Estimated by a model fitted to DFT

zinc-blende CdTe, Sn occupying one Cd site paired with Si at a site normally held by Cd at nearest-neighbour distance by surrogate HSE06 (remark: shallow levels aren't counted) -> +2/0 charge-state transition energy above the VBM 1.31 eV
wurtzite GaN, As replacing a Ga atom paired with the N vacancy by ML-HSE06 (remark: shallow levels aren't counted) -> location of ε(+2/+1) above the valence band edge 1.53 eV
bixbyite In2O3 (Ia-3), Be_In-O_i pair by ML-HSE06 (remark: shallow levels aren't counted) -> E(+1/0) − E_VBM 1.37 eV
alpha-Al2O3, Cd atom occupying an Al site next to a missing Al atom by surrogate HSE06 (remark: shallow levels aren't counted) -> transition level above valence band (-2/-3) 2.09 eV
HfZrO4 (Pc), interstitial Zr atom in the first coordination shell of the N-on-O substitution, an ordered alloy by ML-estimated HSE06 (remark: shallow levels aren't counted) -> ε(+3/+1) referenced to the valence band edge 3.81 eV
2H-WS2, Re atom occupying a W site paired with an extra, interstitial Cr atom by ML-predicted HSE06 (remark: shallow levels aren't counted) -> ε(+2/+1) above the valence band maximum 0.18 eV
monoclinic ZrO2 (P21/c), nearest-neighbor pair of a Fe atom at an interstitial site and an Y_Zr substitution by ML-estimated HSE06 (remark: shallow levels aren't counted) -> (+2/+1) level measured from the valence band maximum 1.88 eV
HfSiO4 (I41/amd), nearest-neighbor pair of phosphorus substituting for silicon and beryllium replacing a hafnium atom by ML-estimated HSE06 (remark: shallow levels aren't counted) -> ε(+2/+1) above the valence band maximum 0.26 eV